Machine-learning estimates for materials that may not exist (not simulated directly):

Calculations on orthorhombic Ta6Co2NiB6 (110) in Imm2, No. 44 with an ML model of the study of adsorption in HSE06+D4 (starting from r²SCAN's structures) yield an adsorption energy of H by HSE06+D4 of -1.28 eV.

Calculations on LiAgPtF6 in P-31c with ML-HSE06 yield an estimated band gap of 3.77 eV.

Calculations on a ZrC(100) contact to monolayer GeSe with ML-r²SCAN+rVV10 yield a unrelaxed work of separation of 1.03 J/m².

With ML-r²SCAN with HSE06 band edges, we obtain for a Se-on-O antisite (SeO) in tetragonal Bi2O2Se in I4/mmm, No. 139 (remark: further charges may be stable) a transition level above valence band (+1/0) of 0.26 eV.

Calculations on the (211) surface of GeCuIr in Imma with ML-r²SCAN+rVV10 yield a work function of 4.88 eV.

Calculations on Pnma ThS2(100) on Fm-3m MgO(100) with ML-r²SCAN+rVV10 with HSE06 band edges yield a valence offset (film less substrate) of -0.44 eV.

With ML-r2SCAN, we obtain for a dilute Sc solute in Pd in Fm-3m a heat of solution from its element of -3.69 eV.

Calculations on orthorhombic Ge2MnO4 in Aea2, No. 41 with ML-HSE06 yield an estimated band gap of 3.36 eV.

Calculations on monoclinic Zr2SN2 (110) in C2/m, No. 12 with ML-r²SCAN+rVV10 yield an ionization potential of 5.83 eV.

With ML-r2SCAN, we obtain for the (101) surface of BaSrZnTeO6 in P4/nmm a surface energy of 1.10 J/m2.

With ML-r2SCAN, we obtain for tetragonal Sr5AlGe2O10 (001) in P4_1, No. 76 a surface energy of 0.84 J/m2.

With ML-r²SCAN with HSE06 band edges, we obtain for ZrNi in contact with ZnS(110) (remark: this method failed a lab check) an electron barrier of 1.04 eV.